Learned estimates of DFT results for possibly hypothetical materials (not simulated directly):

- orthorhombic Nd2Mo3O12 in Pbcn, no. 60: ML-r2SCAN 33 component of the elastic stiffness tensor in Voigt notation 53 GPa
- monoclinic Sr2InAg in P2_1/m, no. 11: ML-r2SCAN 33 component of the elastic stiffness tensor in Voigt notation 40 GPa
- orthorhombic La2CuAu in Pmn2_1, no. 31: ML-r2SCAN 33 component of the elastic stiffness tensor in Voigt notation 81 GPa
- monoclinic Ba2Pd2Ge2C in C2/m, no. 12: ML-r2SCAN 33 component of the elastic stiffness tensor in Voigt notation 69 GPa